{"formula": "Ca3Zn3P4O16", "sg": "Imma", "case": "at 300 K", "xc": "ML-DFT (r2SCAN)", "isotopically pure lattice thermal conductivity [W/(m K)]": 1.72}
{"formula": "tantalum ruthenium germanide Ta2Ru3Ge2", "sg": "R3m", "case": "at 300 K", "xc": "ML-DFT (r2SCAN)", "isotopically pure lattice thermal conductivity [W/(m K)]": 13.3}
{"formula": "Ba3(BO3)P", "sg": "P63/mmc", "xc": "ML-r2SCAN+rVV10", "mean lattice thermal conductivity with one isotope of each element at 300 K by the Boltzmann equation in r2SCAN [W/(m K)]": 1.90}
{"formula": "Ba2SnSb2", "sg": "Cmc21", "case": "at 300 K", "xc": "ML-DFT (r2SCAN)", "isotopically pure lattice thermal conductivity [W/(m K)]": 1.06}